Task: estimate the ML-r2SCAN result for amorphous W68Ge19Co13 (remark: a learned potential made the glass).
Answer: density 15.91 g/cc

Q: What does ML-r2SCAN+rVV10 give for amorphous La61Zr39 oxide (remark: a learned potential made the glass)?
A: The density is 5.95 g/cc.

Q: What does ML-r2SCAN+rVV10 give for amorphous Ge41As25Te25Se9 (remark: a learned potential made the glass)?
A: The density is 5.19 g/cc.

Q: What does ML-r2SCAN+rVV10 give for amorphous hafnium tantalum silicon oxide (Hf0.69Ta0.17Si0.14O2.085) (remark: a learned potential made the glass)?
A: The density is 8.15 g/cc.

Q: What does ML-r2SCAN give for Ni-Zr amorphous alloy (32 at.% Zr, balance Ni) (remark: a learned potential made the glass)?
A: The density is 8.14 g/cc.

Q: What does ML-r2SCAN+rVV10 give for a-Mg-Te-O (cation ratio Mg:Te = 88:12) (remark: a learned potential made the glass)?
A: The density is 3.59 g/cc.

Task: estimate the ML-r2SCAN result for Ti-Ga-W-Co amorphous alloy (23 at.% Ga, 9 at.% W and 3 at.% Co, balance Ti) (remark: a learned potential made the glass).
Answer: density 6.52 g/cc

Q: What does ML-r2SCAN+rVV10 give for amorphous zirconium scandium oxide (Zr0.62Sc0.38O1.81) (remark: a learned potential made the glass)?
A: The density is 4.96 g/cc.

Q: What does ML-r2SCAN+rVV10 give for amorphous In65Mg35 oxide (remark: a learned potential made the glass)?
A: The density is 5.85 g/cc.

Q: What does ML-r2SCAN+rVV10 give for amorphous Zn24Se50Te26 (remark: a learned potential made the glass)?
A: The density is 5.01 g/cc.

Q: What does ML-r2SCAN+rVV10 give for a-Hf27.8Sc11.9O33.7N26.5 (remark: a learned potential made the glass)?
A: The density is 8.34 g/cc.

Q: What does ML-r2SCAN+rVV10 give for amorphous indium gallium magnesium tellurium oxide (In0.36Ga0.35Mg0.23Te0.06O1.415) (remark: a learned potential made the glass)?
A: The density is 5.55 g/cc.